Predictions of a model fitted to DFT for materials that may not exist

ML-r²SCAN and HSE06 run on Al6Cd4O12Po (#217) finished: electronic polarisability = 38.0 Å³ per formula unit
ML-r²SCAN run on BaMg2Pt (Cmcm) finished: resistivity times mean free path = 20.1 ×10⁻¹⁶ Ω m²
ML-r²SCAN run on H2O10RaV2Zn3 (#166) finished: elastic constant (C44) = 32.6 GPa
ML-r²SCAN run on Cs6NbSb3 (#11) finished: refractive index = 2.68